# Learned estimates of DFT results for known or invented materials (not calculations)

melt-quenched amorphous Si0.45Mg0.28B0.27OxNy (N/(N+O) = 0.58) | ML-r2SCAN+rVV10 (remark: a learned potential made the glass) | material density: 2.7 g/cm^3
ZnFe3N4 in #121 | ML-DFT-r2SCAN | electrical resistivity at 300 K: 51 μΩ-cm
amorphous SiO2/HfO2 stack with an oxide layer whose cations are 50% lutetium and 50% holmium | ML-DFT-r2SCAN (remark: a learned potential made the glass; this method failed a lab check; the HfO2 is largely crystalline) | threshold voltage shift: -0.29 V
MnCuZnP2 in #224 | ML-r2SCAN+rVV10 | intraband plasma frequency: 3.5 eV
GaAsP (P fraction 0.875)/GaAsP (P fraction 0.5625) on GaAs(110) | ML-HSE06 with spin–orbit coupling (remark: this method failed a lab check) | VBM of GaAs0.125P0.875 relative to GaAs0.4375P0.5625: -0.1 eV
β-(Al0.375Ga0.625)2O3/β-Al0.25In0.5Ga1.25O3 on β-Al0.25In0.25Ga1.5O3(010) | an ML model of a dielectric-dependent hybrid with spin–orbit coupling (remark: this method failed a lab check) | CBM of β-Al0.25In0.5Ga1.25O3 relative to β-Al0.75Ga1.25O3: -1.0 eV
Cs2PaUSe4 in P2/m, (201) surface | ML-r2SCAN+rVV10 | γ_surf: 0.5 J m-2
BaMg4O5 in #12 | ML-PBE0 (remark: without LO-TO splitting) | highest-frequency Γ mode without LO–TO splitting: 627 1/cm
GaPSb (Sb fraction 0.125)/In0.4375Al0.125Ga0.4375As0.5P0.5 on GaAs(001) | ML-HSE06 with spin–orbit coupling (remark: this method failed a lab check) | VBM of GaP0.875Sb0.125 relative to In0.4375Al0.125Ga0.4375As0.5P0.5: 0.1 eV
a-B23Fe69Ta8 | ML-DFT-r2SCAN (remark: a learned potential made the glass) | formation energy relative to the pure elements: 0.0 eV/atom
Zr6Sb4P2O27 in #26 | ML-DFT-r2SCAN | enthalpy of formation: -2.6 eV/atom
Rb4AuS in #166, (01-15) face | ML-r2SCAN+rVV10 | γ_surf: 0.2 J m-2